Estimated by a model fitted to DFT

{"compound": "β-SiC", "system": "Sr_Si-V_Si pair", "method": "surrogate HSE06", "remark": "shallow levels aren't counted", "ε(0/-1) referenced to the valence band edge [eV]": 1.3}
{"compound": "hexagonal La2O3", "system": "sodium substituting for lanthanum next to a N_i interstitial", "method": "surrogate HSE06", "remark": "shallow levels aren't counted", "-2/-3 charge-state transition energy above the VBM [eV]": 3.01}
{"compound": "hexagonal GaN", "system": "hafnium atom occupying a gallium site beside substitutional barium on the gallium sublattice", "method": "ML-predicted HSE06", "remark": "shallow levels aren't counted", "ε(+2/+1) above the valence band maximum [eV]": 0.2}
{"compound": "sapphire (Al2O3)", "system": "nearest-neighbor pair of lanthanum on the aluminum site and iron substituting for aluminum", "method": "ML-HSE06", "remark": "shallow levels aren't counted", "thermodynamic +2/+1 level above the valence band [eV]": 0.59}
{"compound": "sinoite (Si2N2O)", "system": "complex of As at an O site and F on the O site", "method": "ML-predicted HSE06", "remark": "shallow levels aren't counted", "transition level above valence band (+1/0) [eV]": 2.03}
{"compound": "zinc-blende SiGe", "space_group": "F-43m", "system": "Pd on the Ge sublattice as a nearest neighbour of an interstitial C atom, an ordered alloy", "method": "estimated HSE06", "remark": "shallow levels aren't counted", "transition level above valence band (0/-1) [eV]": 0.57}
{"compound": "β-Si3N4", "system": "Ga_Si-Fe_i pair", "method": "ML-estimated HSE06", "remark": "shallow levels aren't counted", "transition level above valence band (0/-1) [eV]": 3.83}
{"compound": "cubic BN", "system": "Al atom occupying a B site paired with Zn substituting for B", "method": "ML-HSE06", "remark": "shallow levels aren't counted", "0/-1 level, VBM-referenced [eV]": 1.19}
{"compound": "wurtzite BeO", "system": "complex of the Ta-on-Be substitution and B at a site normally held by Be at nearest-neighbour separation", "method": "surrogate HSE06", "remark": "shallow levels aren't counted", "transition level above valence band (+4/+3) [eV]": 2.58}
{"compound": "zinc-blende GaSb", "system": "Ge on Ga's site next to N on Sb's site", "method": "ML-predicted HSE06", "remark": "shallow levels aren't counted", "transition level above valence band (0/-1) [eV]": 0.61}
{"compound": "crystalline InGaZnO4, with Ga and Zn ordered in rows", "system": "S on O's site next to Ti on In's site", "method": "ML-estimated HSE06", "remark": "shallow levels aren't counted", "transition level above valence band (+5/+3) [eV]": 0.37}
{"compound": "monoclinic ZrO2", "space_group": "P21/c", "system": "one Ni atom in an interstitial position next to an extra N atom between lattice sites", "method": "estimated HSE06", "remark": "shallow levels aren't counted", "transition level above valence band (+3/+2) [eV]": 1.95}